At the ML-r²SCAN, quasi-harmonic to first order level, LiZn3 (Pnma) shows a r2SCAN-calculated average linear thermal expansivity at room temperature of 28.7 ppm/K.

According to ML-r²SCAN, quasi-harmonic to first order, Li2MoO4 (Fd-3m) has a r2SCAN-calculated average linear thermal expansivity at room temperature of 22.9 ppm/K.

At the ML-r²SCAN, quasi-harmonic to first order level, V3Pd2C2 (R-3m) shows a r2SCAN-calculated average linear thermal expansivity at room temperature of 8.9 ppm/K.

At the ML-r²SCAN level, YWC4 (Pbam) shows an average linear thermal expansion coefficient at room temperature of 5.7 ppm/K.

At the ML-r²SCAN, quasi-harmonic to first order level, SrY2IrO6 (P2_1/c) shows a r2SCAN-calculated average linear thermal expansivity at room temperature of 7.9 ppm/K.

At the ML-r²SCAN+rVV10, quasi-harmonic to first order level, SnSi3O8 (P-4) shows a r2SCAN-calculated average linear thermal expansivity at room temperature of 7.9 ppm/K.

At the ML-r²SCAN level, Fe3RuAl4 (I4/mmm) shows an average linear thermal expansion coefficient at room temperature of 9.6 ppm/K.

At the ML-r²SCAN, quasi-harmonic to first order level, LuAl3O6 (Pcca) shows a r2SCAN-calculated average linear thermal expansivity at room temperature of 6.2 ppm/K.

According to ML-r²SCAN, Bi16Mg7InO48 (Fmmm) has an average linear thermal expansion coefficient at room temperature of 6.5 ppm/K.

At the ML-r²SCAN, quasi-harmonic to first order level, ScMgB4 (P6/mmm) shows a r2SCAN-calculated average linear thermal expansivity at room temperature of 7.6 ppm/K.

According to ML-r²SCAN, quasi-harmonic to first order, KAlTl3Cr2PO12 (P-1) has a r2SCAN-calculated average linear thermal expansivity at room temperature of 17.7 ppm/K.

At the ML-r²SCAN, quasi-harmonic to first order level, BaNi2 (Fd-3m) shows a r2SCAN-calculated average linear thermal expansivity at room temperature of 18.2 ppm/K.

At the ML-r²SCAN, quasi-harmonic to first order level, NbNiGa (P6_3/mmc) shows a r2SCAN-calculated average linear thermal expansivity at room temperature of 9.4 ppm/K.

At the ML-r²SCAN level, C12H17NO4S (P21) shows an average linear thermal expansion coefficient at room temperature of 24.4 ppm/K.

At the ML-r²SCAN+rVV10 level, WOS (P-3m1) shows an average linear thermal expansion coefficient at room temperature of 6.4 ppm/K.

At the ML-r²SCAN level, ZrTi3C4 (Pbam) shows an average linear thermal expansion coefficient at room temperature of 6.4 ppm/K.

According to ML-r²SCAN+rVV10, quasi-harmonic to first order, Zn3BeSe4 (P4_2/nmc) has a r2SCAN-calculated average linear thermal expansivity at room temperature of 7.7 ppm/K.

According to ML-r²SCAN, Al(OH)2I·2H2O (C2/c) has an average linear thermal expansion coefficient at room temperature of 19.7 ppm/K.

According to ML-r²SCAN, quasi-harmonic to first order, Ba2RhPt3Sb4 (P-4m2) has a r2SCAN-calculated average linear thermal expansivity at room temperature of 13.3 ppm/K.

At the ML-r²SCAN level, BaMgO2 (P3_121) shows an average linear thermal expansion coefficient at room temperature of 9.3 ppm/K.

According to ML-r²SCAN, quasi-harmonic to first order, Dy2ReC2 (Pnma) has a r2SCAN-calculated average linear thermal expansivity at room temperature of 6.4 ppm/K.

According to ML-r²SCAN, quasi-harmonic to first order, Ir3Si7 (Im-3m) has a r2SCAN-calculated average linear thermal expansivity at room temperature of 6.8 ppm/K.

According to ML-r²SCAN, quasi-harmonic to first order, CoAl2Si (P212121) has a r2SCAN-calculated average linear thermal expansivity at room temperature of 9.6 ppm/K.

At the ML-r²SCAN, quasi-harmonic to first order level, SmFe2O2F6 (P2/m) shows a r2SCAN-calculated average linear thermal expansivity at room temperature of 12.7 ppm/K.

According to ML-r²SCAN, HBO2 (Pna21) has an average linear thermal expansion coefficient at room temperature of 9.0 ppm/K.

According to ML-r²SCAN, quasi-harmonic to first order, Zr3PWCN9 (P-4m2) has a r2SCAN-calculated average linear thermal expansivity at room temperature of 4.9 ppm/K.

At the ML-r²SCAN, quasi-harmonic to first order level, CdGa2S4 (cadmium thiogallate) (I-4) shows a r2SCAN-calculated average linear thermal expansivity at room temperature of 7.6 ppm/K.

At the ML-r²SCAN+U level, C14H10O2N2Cl2 (P-1) shows an average linear thermal expansion coefficient at room temperature of 20.3 ppm/K.

At the ML-r²SCAN, quasi-harmonic to first order level, Zr2Ti5WC4N2 (C2/m) shows a r2SCAN-calculated average linear thermal expansivity at room temperature of 5.8 ppm/K.

At the ML-r²SCAN, quasi-harmonic to first order level, LiEu4Ti3O12 (P-1) shows a r2SCAN-calculated average linear thermal expansivity at room temperature of 10.7 ppm/K.

At the ML-r²SCAN, quasi-harmonic to first order level, ScSbO4 (I4_1md) shows a r2SCAN-calculated average linear thermal expansivity at room temperature of 3.7 ppm/K.

According to ML-r²SCAN, quasi-harmonic to first order, C10H8O6Zn (C2/c) has a r2SCAN-calculated average linear thermal expansivity at room temperature of 15.0 ppm/K.